ML-DFT (r2SCAN) predicts that BaCaPd4As2 (space group P-6m2) has a lowest plasmon of 11 eV. ML-r²SCAN and r²SCAN+rVV10 predicts that monoclinic SnCdLi₂S₄ (space group Pc) has a reflectance below the gap of 0.13. ML-DFT (r2SCAN) predicts that tetragonal Pt₄Pd₃Ru (space group I4/mmm) has a daylight through a 10 nm film of 15 %. ML-HSE06 with spin–orbit coupling gives Si₀.₈₇₅Sn₀.₁₂₅/In₀.₉₃₇₅Al₀.₀₆₂₅P (substrate: Ge(001)) a predicted first layer's gap of 0.7 eV.